Estimates, from a fitted model

Columns: ML-estimated direct gap [electron volts]; ML-estimated forbidden gap [eV]; ML-estimated volume per atom [Å³]; ML-estimated thermal conductivity κ [W/(cm K)]
Ba0.72Ca0.28TiO3: 3.67, 3.40, 12.4, 0.0277
AgTmSrTe3: 1.57, 1.47, 30, 0.0085
Sn0.7In0.3S: 1.42, 1.17, 24, 0.0083
Mg6PbS10: 2.77, 2.35, 21, 0.0141
In6GaAl4Na3P12: 1.98, 1.74, 22, 0.0247
InCsO2: 3.79, 3.49, 19.8, 0.0302
Ag4MoO5: 2.31, 2.25, 14.5, 0.0082
PtAl3P3: 1.76, 1.63, 17.9, 0.054
Co2Fe4CaS9: 0.73, 0.44, 16.9, 0.0267
ZnLaSbS: 0.64, 0.56, 25, 0.0161
AsGeNa: 1.08, 0.89, 24, 0.0278
Y2Se3: 2.12, 2.22, 28, 0.0259
Sn0.9In0.1S: 1.29, 1.10, 25, 0.0074
Ga3TbNa4S8: 3.65, 3.13, 22, 0.0126
InSiSe3: 2.23, 1.78, 25, 0.0132
CaSiP2: 2.18, 2.06, 21, 0.077
Ge2BiS1.79Se0.21I3: 1.63, 1.54, 32, 0.0054
ordered Mo0.5W0.5O2: 1.28, 0.91, 11.1, 0.135
KNbV2O8: 3.25, 2.49, 15.3, 0.0229
KGeAsS5: 2.85, 2.45, 25, 0.0123
Sn0.94In0.06S: 1.28, 1.08, 25, 0.0102
BiTe0.7Se0.3Br (Pnma): 1.13, 0.78, 32, 0.0056
Cs3Ce2Pr3O10: 3.37, 3.61, 18.7, 0.0177
Eu2P0.98N0.02I: 1.31, 1.27, 33, 0.0153
HgCrO2: 2.41, 1.81, 13.1, 0.160
TlV3O9: 2.82, 2.09, 14.2, 0.0193
AgSbO2: 2.61, 2.56, 16.2, 0.0134
Bi2GaTeCl7: 2.77, 2.19, 30, 0.0050
Co4O3 (I4_1/amd): 1.79, 1.80, 10.2, 0.063
Cs3Hf2Fe2N2Cl11: 2.67, 2.46, 27, 0.0082
MoCu2MgO12: 2.38, 2.09, 15.7, 0.0293
Fe0.5Sr0.5Ti0.99Mn0.01O3: 2.02, 1.62, 11.2, 0.0256